Ru2IrO6 (Pnnm), (201) surface by an ML model of the study of adsorption in HSE06 (starting from r2SCAN's structures) → adsorption energy of O by HSE06 1.57 eV
Sc6PtAs2 (#189) by ML-r2SCAN meta-GGA → plasma frequency 2.18 eV
magnesium orthotitanate (#14), migration of the magnesium vacancy, ion charge: 2, path: the easiest by ML-r2SCAN on a learned potential's paths → migration barrier 0.94 eV
MoSe2 monolayer on a Hf(0001) electrode by ML-r2SCAN+rVV10 with HSE06 band edges (remark: this method failed a lab check) → electron barrier 0.76 eV
Ba2Ag2NiO2Se2 (#139), migration of the silver vacancy, ion charge: 1, path: the easiest by ML-r2SCAN on a learned potential's paths → migration barrier 0.13 eV
GeSe monolayer on a ZrN(100) electrode by ML-r2SCAN+rVV10 with HSE06 band edges (remark: this method failed a lab check) → electron barrier 0.27 eV
SrAu2SnSe4 (C2221) by ML-r2SCAN+rVV10 (remark: without LO-TO splitting) → highest zone-center phonon 244 cm-1
CoSbTe (C2/c) by ML-r2SCAN+rVV10, quasi-harmonic to first order → mean linear thermal expansion at 300 K by r2SCAN 10.0 10⁻⁶/K
LaInO3/BaZr0.25Ti0.75O3 interface, coherently strained to (001)-oriented Na0.5Ag0.5NbO3 by an ML model of a dielectric-dependent hybrid with spin–orbit coupling (remark: this method failed a lab check) → hole barrier from the first layer into the second 0.25 eV
amorphous As61La20Sb19 by ML-r2SCAN+rVV10 (remark: a learned potential made the glass) → formation energy -0.53 eV/atom
Sr4Bi2Se (#181) by ML-r2SCAN and r2SCAN+rVV10 → static dielectric constant 17.5
CdSiAs2 (I-42d), interstitial H by ML-r2SCAN+rVV10 with HSE06 band edges (remark: further charges may be stable) → transition level above valence band (+1/0) 0.97 eV
amorphous Si0.62Ba0.2Zn0.18O1.62 by ML-r2SCAN meta-GGA (remark: a learned potential made the glass) → static dielectric constant 7.6
MgZnTe4O10 (#60) by ML-r2SCAN meta-GGA → electron effective mass 1.26 m_e
Li8N2S (#109) by ML-r2SCAN meta-GGA → electron effective mass 0.43 m_e
Co6GeBP3 (#5) by ML-r2SCAN+D4 → shear modulus 103 GPa